Estimates for ideal, clean interfaces

According to estimated r2SCAN+rVV10, Fm-3m YH2(111) on Pm-3m ZrRh3(111) has an interfacial work of separation of 2.68 J m⁻².